All values below are estimates from a machine-learned model of what the named method would give, not calculations or measurements. Some random noise has been added.

For orthorhombic perovskite-type YAlO3(100) coated with RuAl(110), with B at an areal density of 2.6 nm^-2 at the boundary (remark: not checked against measurements), ML-predicted r2SCAN gives the work of adhesion (energy per area to part the interface into relaxed surfaces, leaving the impurity where the energy is lower) as about 1.5 J/m².
ML-predicted r2SCAN+rVV10 predicts the relaxed work of adhesion for the Re(0001)/monoclinic tungsten trioxide-type WO3(010) interface with 4.5e14 O atoms per square centimetre (remark: this method failed a lab check: a work of adhesion's change between two substrates) to be 1.2 J/m2.
ML-predicted r2SCAN+rVV10 | the Nb(110)/rock salt-type TiN(110) stack with 11.3 atoms/nm² of Si between the layers (remark: this method has passed no lab check, and failed one on pairs that react) | relaxed separation work (lower of the values for leaving the impurity on the film or on the substrate) | about 3.16 J/m²
Density functional theory with ML-predicted r2SCAN+rVV10 puts the relaxed separation energy per unit area for Cu(111) on Hf-ended aluminium diboride-type HfB2(0001) with 1.3e15 S atoms per square centimetre trapped beneath the film (remark: this method has passed no lab check, and failed one on pairs that react) at about 1.69 J/m².
